Surrogate-model predictions

cubic ZnS (110)/trigonal SnSe2 (0001) interface by surrogate r2SCAN+rVV10 -> work of separation 0.21 J/m²
tetragonal YSi2 (001)/orthorhombic La2TiO5 (100) interface by surrogate r2SCAN+rVV10 (remark: this method failed a lab check: work of separation) -> work of separation 1.51 J/m²